# Estimates from a network trained on simulations for materials that may not exist (not simulated directly)

ML-r²SCAN gives cubic CsNbO3 (cesium metaniobate) (space group Fd-3m) an electronic permittivity by r2SCAN of 4.28.
ML-HSE predicts that triclinic MgVF6 (space group P-1) has an electronic permittivity of 2.26.
ML-r2SCANh predicts that Ba8Al8O19 (space group Cm) has an electronic permittivity of 3.28.
ML-HSE gives triclinic Y4Ag7F19 (space group P-1) an electronic permittivity of 2.59.
ML-HSE predicts that Lu6Ge4O17 (space group P2/c) has an electronic permittivity of 3.25.
ML-r²SCAN predicts that triclinic LaGa3PSe2O7 (space group P-1) has an electronic permittivity of 4.20.
ML-HSE gives rhombohedral ordered Mg0.5Cd0.5Se (space group R3m) an electronic permittivity of 5.07.
ML-r²SCAN gives monoclinic ZnN3F2 (space group C2/m) an electronic permittivity by r2SCAN of 2.16.
ML-HSE06, on the structure from r2SCAN+U gives Sr2CuTeO6 (space group Cm) an electronic permittivity of 3.76.
ML-HSE gives ZrSnO3 (space group R-3) an electronic permittivity of 4.35.
ML-HSE gives cubic Na4Mg3ZnSb4 (space group F-43m) an electronic permittivity of 8.5.
ML-r²SCAN gives triclinic Ca2SnS4 (space group P-1) an electronic permittivity by r2SCAN of 5.36.
ML-r2SCAN+U and HSE06 predicts that triclinic AlCuSeO4F4 (space group P-1) has an electronic permittivity of 2.84.
ML-r²SCAN gives CdSiP2 (space group P1) an electronic permittivity of 9.8.
ML-r2SCANh predicts that triclinic Ca2Ge3O8 (space group P1) has an electronic permittivity of 3.22.
ML-r²SCAN predicts that tetragonal Lu2MgZn7O11 (space group I41/a) has an electronic permittivity of 4.16.
ML-r²SCAN predicts that orthorhombic CaInAlS4 (space group Cmcm) has an electronic permittivity of 4.74.
ML-r²SCAN gives triclinic Ca15Ge9O32 (space group P1) an electronic permittivity of 3.35.
ML-r²SCAN gives monoclinic Na4U3TiBN9 (space group C2) an electronic permittivity by r2SCAN of 7.42.
ML-r2SCANh predicts that tetragonal PbBiZrNbO7 (space group P41) has an electronic permittivity of 5.31.
ML-r²SCAN gives Tl3Sc5O12 (space group R3) an electronic permittivity by r2SCAN of 5.25.
ML-HSE predicts that cubic SbB3O6 (space group Pa-3) has an electronic permittivity of 2.62.
ML-r²SCAN predicts that orthorhombic BaCdOSe (space group Cmcm) has an electronic permittivity by r2SCAN of 5.48.
ML-HSE gives triclinic BaSr3Si2O8 (space group P-1) an electronic permittivity of 3.04.
ML-HSE predicts that Pt7Hf6SnS28 (space group R-3) has an electronic permittivity of 8.2.
ML-r2SCAN+U+rVV10 and HSE06 predicts that hexagonal Rb3Mo2Br9 (space group P63/mmc) has an electronic permittivity of 3.43.
ML-r²SCAN predicts that cubic Sb2Ge3S6 (space group I-43m) has an electronic permittivity by r2SCAN of 7.88.
ML-r²SCAN predicts that trigonal ordered Mg0.8Cd0.2S (space group P3m1) has an electronic permittivity by r2SCAN of 4.10.
ML-HSE gives rhombohedral MgZn2V2O8 (space group R3) an electronic permittivity of 3.65.
ML-r2SCAN and r2SCAN+rVV10 gives tetragonal Ga2TeS2 (space group I41md) an electronic permittivity of 5.93.
ML-r²SCAN predicts that rhombohedral CuTaF6 (space group R-3) has an electronic permittivity of 3.60.
ML-r²SCAN predicts that triclinic Ba2AlSnSbSe6S (space group P-1) has an electronic permittivity by r2SCAN of 6.74.